To the reader: each result here is what a machine-learned model estimates the named functional would give, not a calculation or measurement. Some random noise has been added.

Surrogate HSE06 hybrid DFT predicts the incremental binding energy (separate cluster and interstitial minus the combined complex, all neutral) for ruthenium at an interstitial site trapped by a vacancy with four Mg on neighbouring lattice sites in Si to be 3.1 eV.
Modelling Cd on Si's site next to Sc on Si's site in diamond cubic Si (Fd-3m) with surrogate HSE06 hybrid DFT, one finds that the binding energy (positive if they attract) (between neutral defects) is 1.37 eV.
For the binding energy (energy released on pairing) for neutral pair from neutral constituents for the (Ag_Ge + Ni_Ge) complex in α-Ge, the surrogate HSE06 hybrid DFT value is 0.5 eV.
[surrogate HSE06 hybrid DFT] The attachment energy (one extra neutral interstitial joining a neutral cluster, positive if bound) for the silver interstitial added to a dopant-vacancy complex of composition N4V in silicon is 2.0 eV.
The surrogate HSE06 hybrid DFT complex binding energy (neutral defects, positive if bound) for the (As(Ge)–P(Ge)) defect complex in zinc blende Si0.5Ge0.5 (No. 216, modeled as an ordered alloy) is about 0.2 eV.
For the oxygen interstitial held at the vacancy-centred In2V cluster in diamond cubic Si (Fd-3m), the interstitial detachment energy (cost of moving the added interstitial far from the cluster, all species neutral) at the surrogate HSE06 hybrid DFT level of theory is about 1.54 eV.
At the surrogate HSE06 hybrid DFT level, the binding energy of the added interstitial for an interstitial zirconium atom held at a single S4V defect in diamond-cubic Ge (Fd-3m) (remark: all defects neutral) is 3.15 eV.
At the surrogate HSE06 hybrid DFT level, the association energy for neutral pair from neutral constituents (positive if bound) for a pair made of Hf in an interstitial position and substitutional As in Si is 0.3 eV.
